Estimated by a model fitted to DFT

## CdTe (space group F-43m), migration of interstitial zirconium, zinc-blende, charge +2
estimated HSE06 results
rate-limiting migration barrier: 1.29 eV

## Hf0.5Zr0.5O2 in hafnia's polar orthorhombic form, with Hf and Zr in alternate (001) planes, Sr at a site normally held by Hf paired with one Si atom in place of a host Zr atom at nearest-neighbour distance
ML-HSE06 results
remark: shallow levels aren't counted
0/-2 level, VBM-referenced: 1.57 eV

## ZnTe (space group F-43m), F_Te–V_Te complex [+1], zinc-blende
ML-estimated r2SCAN results
hopping barrier for long-range diffusion: 1.9 eV

## polar orthorhombic HfO2, niobium atom occupying a hafnium site paired with a vacant oxygen site
ML-estimated HSE06 results
remark: shallow levels aren't counted
transition level for +1/0 relative to the VBM: 3.82 eV

## rhombohedral LaAlO3, 1NN complex of the Sn-on-Al substitution with an extra F atom between lattice sites
ML-estimated HSE06 results
association energy for Sn_Al(+1) + F_i(0) → Sn_Al–F_i(+1): 0.19 eV

## zircon, ZrSiO4, Ga substituting for Zr paired with an Y atom occupying a Zr site
ML-HSE06 results
remark: shallow levels aren't counted
-1/-2 level relative to the VBM: 1.1 eV

## wurtzite GaN, complex of a barium atom occupying a gallium site and scandium at a gallium site
ML-HSE06 results
remark: shallow levels aren't counted
transition level for 0/-1 relative to the VBM: 1.04 eV

## 3C-SiC, Mg interstitial with charge +2
estimated r2SCAN results
migration barrier: 2.57 eV

## rock-salt MgO, Cu interstitial, q = -1
ML-estimated r2SCAN results
diffusion barrier: 0.74 eV

## germanium, 1NN complex of substitutional Mn on the Ge site with an extra F atom between lattice sites
ML-predicted HSE06 results
complex binding energy, Mn_Ge(+1) + F_i(-1) → Mn_Ge–F_i(0): 0.77 eV

## β-Ga2O3, 1NN complex of F substituting for O with Si occupying one O site
ML-HSE06 results
reaction energy gain for F_O(+1) + Si_O(-2) → F_O–Si_O(-1): 1.34 eV

## zinc-blende BAs, mobile interstitial Se with charge -2
surrogate r2SCAN results
diffusion barrier: 1.91 eV

## cubic GaAs, F_As-In_Ga complex
surrogate HSE06 results
remark: shallow levels aren't counted
+2/0 ionization level above the VBM: 0.6 eV

## diamond cubic Si, interstitial Mn next to interstitial Ni
ML-HSE06 results
binding energy when E_F lies at mid-gap: 0.32 eV

## monoclinic ZrO2, N_O-Na_i pair
ML-predicted HSE06 results
pair binding energy for a Fermi level at mid-gap: 0.34 eV

## bulk 2H-MoS2, Cl on S's site next to interstitial Cl
ML-HSE06 results
binding energy of the pair in charge state +1: 0.45 eV